Neural-network predictions for possibly hypothetical materials (not simulated directly)

Calculations on strontium diffusion via vacancies in tetragonal SrRh<sub>2</sub>Ge<sub>2</sub> (space group I4/mmm) (path: the easiest) with ML-r2SCAN on a learned potential's paths yield an activation energy for migration of 2.37 eV.
With an ML model of the study of adsorption in HSE06+D4 (starting from r2SCAN's structures), we obtain for the orthorhombic PdSi (011) surface (space group Pnma) an adsorption energy ΔE_O calculated with HSE06+D4 of -0.54 eV.
With ML-r2SCAN+rVV10, we obtain for the orthorhombic RbSn<sub>3</sub>Ti<sub>4</sub> (201) surface (space group Cmmm) a WF of 3.51 eV.
With ML-r2SCAN+rVV10 with HSE06 band edges, we obtain for the TiO<sub>2</sub>(100) (rutile structure)/Pd(111) interface a Schottky barrier Φ<sub>n</sub> of 0.48 eV.
With ML-HSE06 with spin–orbit coupling, we obtain for AlGaAs (Al fraction 0.375)/Al<sub>0.8125</sub>Ga<sub>0.1875</sub>As<sub>0.4375</sub>P<sub>0.5625</sub>, pseudomorphic on GaP(001) (remark: this method failed a lab check) an E<sub>v</sub>(Al<sub>0.375</sub>Ga<sub>0.625</sub>As) - E<sub>v</sub>(Al<sub>0.8125</sub>Ga<sub>0.1875</sub>As<sub>0.4375</sub>P<sub>0.5625</sub>) of 0.64 eV.
With ML-DFT (r2SCAN), we obtain for Nd3BiHfO4Te (space group P4/nmm) (temperature: 300) an average lattice thermal conductivity κ<sub>L</sub> at 300 K without isotope scattering (Boltzmann transport equation, r2SCAN) of 5.3 W/m·K.
With ML-r2SCAN with HSE06's shift, we obtain for a-Ge–As–Se (33 at.% Ge, 11 at.% As and 56 at.% Se) (remark: a learned potential made the glass; this method failed a lab check) a predicted E<sub>Tauc</sub> of 1.33 eV.
With ML-r2SCAN with HSE06 band edges, we obtain for a nitrogen atom occupying a tin lattice site in tetragonal Nb<sub>2</sub>NiRuSn<sub>2</sub> (space group I-42d) (remark: further charges may be stable) a donor level (+/0) above E<sub>v</sub> of 0.19 eV.
With ML-hybrid DFT (HSE06), we obtain for BaPtTe2 (space group P4/mbm) a high-frequency dielectric constant ε<sub>∞</sub> of 9.0.
Calculations on a KCl(110) [Fm-3m]/CuInSe<sub>2</sub>(110) [I-42d] stack with ML-r2SCAN+rVV10 with HSE06 band edges yield an E<sub>v</sub>(KCl) - E<sub>v</sub>(CuInSe<sub>2</sub>) of -3.38 eV.
Calculations on the orthorhombic MnB (210) surface (space group Pnma) with ML-DFT (r2SCAN) yield a WF of 4.92 eV.
Calculations on tetragonal Zr<sub>4</sub>Cd<sub>2</sub>Cu<sub>2</sub>SiAu<sub>4</sub> (space group P4mm) with ML-DFT (r2SCAN) yield a ρ(300 K) of 30.9 uOhm cm.
With ML-DD-r2SCANH, we obtain for tetragonal BeCP<sub>2</sub> (space group I-42d) a predicted bandgap energy of 1.79 eV.
With ML-DFT (r2SCAN), we obtain for Ir2P on InAs(001) an interface energy per unit area of 0.93 J/m².
With ML-RPBE, we obtain for the tetragonal HfV<sub>2</sub>P (001) surface (space group P4/nmm) an E<sub>ads</sub>(C) from RPBE of 2.65 eV.
Calculations on monoclinic GdYO<sub>2</sub>(O<sub>2</sub>) (space group Cm) with ML-r2SCAN+rVV10 yield a bulk modulus K of 155 GPa.